# Predictions of a model fitted to DFT for possibly hypothetical materials (not first-principles results)

Crystal  Symmetry  Theory  Mean atomic volume [A^3/atom]
Y₇La₁₄Sb₃O₃₆  P1̄, no. 2  ML-r2SCAN  16.3
MgIr  Pm-3m  ML-r2SCAN  14.8